{"compound": "monoclinic Be3Zr3B2N8", "space_group": "Pc, #7", "method": "ML-DFT-HSE06", "predicted band gap [eV]": 2.64}
{"compound": "trigonal PtSn3S8", "space_group": "P-3m1, #164", "method": "ML-DFT-r2SCAN", "remark": "without LO-TO splitting", "highest zone-center phonon frequency [cm-1]": 344}
{"compound": "glassy B19.1Na16.8Hf6.1Y4.7O48.1N5.3", "method": "ML-r2SCAN+rVV10", "remark": "a learned potential made the glass", "formation energy [eV/atom]": -2.64}
{"compound": "Ba4Ti3O10", "space_group": "Fmm2", "system": "Ta on Ti's site, in the growth that favours it most", "method": "ML-r2SCAN with HSE06 band edges", "remark": "further charges may be stable", "formation energy with Fermi level in mid gap [eV]": -1.44}
{"compound": "triclinic Mg4ZrN4", "space_group": "P-1, #2", "system": "substitutional S on the N site", "method": "ML-DFT-HSE06", "remark": "further charges may be stable", "transition level above valence band (+1/0) [eV]": 2.37}
{"compound": "monoclinic CuSc2O3(TeO3)", "space_group": "Pc, #7", "method": "ML-r2SCAN+rVV10", "formation energy [eV/atom]": -2.41}
{"compound": "tetragonal SrSiAs2(001) surface", "space_group": "I-42d, #122", "method": "ML-DFT-r2SCAN", "ionization energy [eV]": 4.66}
{"compound": "LuNi2ScS4", "space_group": "Pmc21", "system": "(111) surface", "method": "ML-DFT-r2SCAN", "surface energy [J/m2]": 0.79}
{"compound": "monoclinic InIrO", "space_group": "P2_1/c, #14", "method": "ML-DFT-r2SCAN", "bulk modulus [GPa]": 157}
{"compound": "Ca", "space_group": "P63/mmc", "system": "dilute Nb solute", "method": "ML-DFT-r2SCAN", "heat of solution from its element [eV]": 1.57}
{"compound": "orthorhombic LaCo2Sb3", "space_group": "Pmmn, #59", "method": "ML-r2SCAN+rVV10", "predicted band gap [eV]": 0.00}
{"compound": "tetragonal TaMoN(101) surface", "space_group": "P4/nmm, #129", "method": "ML-DFT-PBEsol", "surface energy [J/m2]": 3.08}